ML estimates (not simulated directly).

LaAg3Sb2 (P213) by ML-HSE06 => E_f -0.52 eV per atom
Li2Mn4V2AgAs2O18 (P-1) by ML-r²SCAN+U => bulk modulus K 83 GPa
Ca2Ge3O8 (P21/m), (121) surface by ML-r²SCAN+U => ionization potential 6.62 eV
Ba3BAsP2 (P321) by ML-HSE06 => estimated band gap 1.51 eV
RhSbS(100) surface (P21/c), from the bulk band edges by ML-HSE06 => ionization potential 5.47 eV
OsSr on amorphous SiO2 by ML-r2SCAN (remark: a learned potential made the glass) => unrelaxed work of separation 2.16 J/m²
Ca3Ga2As4 (C2/c), calcium vacancy diffusion, ion charge: 2, path: the easiest by ML-HSE06 on a learned potential's paths => activation barrier for hopping 0.87 eV
BaCu2HfSe4 (P21) by ML-r²SCAN and r²SCAN+rVV10 => ε∞ 6.66
NbOF3 (Pm) by ML-r²SCAN+rVV10 => valence-band hole effective mass 3.5 m₀
Li (100) (Im-3m)/SiS2 (010) (Ibam) interface by ML-r²SCAN+rVV10 (remark: this method failed a lab check) => work of separation (WoS) 0.62 J/m²
CaYSbTe (P4/mmm) by ML-r²SCAN+rVV10 => rigidity modulus 34.9 GPa
Ru (0001) on a fluorite-structured CdF2 (111) substrate by ML-r²SCAN+rVV10 (remark: this method failed a lab check) => interfacial cleavage energy 1.03 J/m²
LaCu2 on SiGe(110) by ML-r2SCAN => interfacial energy -0.72 J/m²
CoPt deposited on a-HfO2, with 2 interfacial O atoms per nm² by ML-r2SCAN (remark: a learned potential made the glass; this method failed a lab check) => effective work function (EWF) 5.15 eV
Ir (R-3m), Y at infinite dilution by ML-r²SCAN+rVV10 => enthalpy of solution from the pure element -0.55 eV
InCoO3 (C2/c) by ML-r2SCAN => bulk modulus K 183 GPa
Sr2Mg2Sc2Ga3Au4 (C2/m) by ML-r2SCAN => estimated band gap 0.00 eV
Tl(0001) on Ga2O3(010) (β-gallia structure) by ML-r²SCAN+rVV10 (remark: this method failed a lab check) => interfacial cleavage energy 0.96 J/m²
glassy Ge35Se18Te47 by ML-r2SCAN (remark: a learned potential made the glass) => static dielectric constant 20.8
Na3MnRh2S6 (P21/c) by ML-HSE06 => estimated band gap 1.22 eV
interface of PbGeO3 with PbTiO3 grown on LaAl0.75Lu0.25O3(001) by an ML model of a dielectric-dependent hybrid with spin–orbit coupling (remark: this method failed a lab check) => Ev(PbGeO3) - Ev(PbTiO3) -0.37 eV
amorphous Si44Y33Ta23 oxynitride with 16% N by an ML model of a learned potential => density (d) 4.85 g cm⁻³
La2SrPtO6 (C2/m) by ML-r²SCAN+U => estimated band gap 2.52 eV
MgTaZnWO6 (P-4) by ML-r2SCAN => mean linear CTE at 300 K 5.7 ×10⁻⁶ K⁻¹
BaSrMnRh (P4mm) by ML-PBEsol => room-temperature resistivity 53 uOhm cm
Cu2Ni3GePd15(110) surface (P2/c) by ML-r2SCAN => E_vac − EF 4.81 eV
Ba3PdZn2(101) surface (Pnma) by ML-r2SCAN => E_vac − EF 2.19 eV
La2Ta2Ge2O11 (I-4) by ML-HSE06 => E_f -2.73 eV per atom
amorphous Bi59Pb26Nb15 oxide by ML-r²SCAN+rVV10 (remark: a learned potential made the glass) => per-atom formation energy -1.60 eV per atom
PbSn2Br6 (P-31m) by ML-r2SCAN => estimated band gap 2.35 eV
Na4Ta6V18Re15W5 (R3) by ML-r2SCAN => E_f -0.17 eV per atom
Rb7YbAu7Br31 (R3m) by ML-r²SCAN+rVV10 => effective mass of electrons 8.3 m₀